README: all listed values are machine-learned estimates of what the stated method would give and should not be cited as calculations or measurements. Some random noise has been added.

Modelling a single Zr interstitial where Y5Ge3 meets Si(001) (remark: an idealized interface) with estimated r2SCAN, one finds that the interface segregation energy is -1.4 eV.
If you need the dopant segregation energy (positive if the dopant prefers the semiconductor interior to every interface site) for an interstitial N atom at the junction of Bi (arsenic type) and Si(111) (remark: an idealized interface), estimated r2SCAN gives -0.6 eV.
Estimated r2SCAN | Se substituting for Si sitting between the YGa6 film and the Si(111) surface (remark: an idealized interface) | interfacial segregation energy | about -2.11 eV
We report the estimated r2SCAN interfacial segregation energy (energy at the preferred interface site, taking the semiconductor interior as zero) for Ti at an interstitial site at the junction of LaB6 (relaxed from COD 2104747) and Si(001) (remark: an idealized interface) as -1.88 eV.
For the minimum segregation energy (interface minus semiconductor interior, at the most favourable site) of amorphous Ba0.8La0.2O1.1 on Si(001) with Sn occupying one Si site at the interface (remark: an idealized interface; a learned potential made the glass), estimated r2SCAN yields about -0.2 eV.
